Estimates, from a fitted model

Table. ML-estimated formation energy [eV/atom].
AgCS2 | 0.06
Al3Sn | 0.00
KV3 | 0.21
SnBi | -0.06
MnPdN2O7 | -0.70
C8H2Cl4Rb2O6Ge | -0.84
Cu3BiSe3 | -0.25
CoIn6Ga2As9 | -0.28
La2Sc3Co2Ge5 | -0.82
TiO0.08B1.92 | -1.15
TiSeO5 (Pbcm) | -1.81
CaCu4 (I4/mmm) | -0.09
MgSiNi2O5 | -2.33
RbKCr2O7 | -1.93
Hf0.05Zr0.95N0.56 | -1.50
YbNi2B | -0.46
LuO2 (Fm-3m) | -3.30
BRh2 | -0.26
ErBrO | -3.28
Sr2Ge3 | -0.57
PdN | 0.27
Na2WCl8 | -1.33
NaEuH4 | -0.48
Cu2S3O8 | -1.17
NiPtMoO6 | -1.36
Sr3N2 | -0.70
VSiRh2 | -0.64
Ga2Os | -0.25
Li3Sn | -0.40
LaRh | -0.71
LiAl6 | -0.07
Cs2BeF4 | -3.32